Estimates for ideal, clean interfaces

1. TaN(11$\bar{2}$0) [P$\bar{6}$m2] on top of SeO$_{2}$(100) [P4$_{2}$/mbc]: surrogate r²SCAN+rVV10 (remark: this method failed a lab check: work of separation) separation work 3.67 J/m²